GaZnMgSbN4 in Pc, No. 7
functional: ML-HSE
estimated smallest direct gap: 2.4 eV

C14H8ZnN8 in Cc
functional: ML-HSE
estimated smallest direct gap: 4.5 eV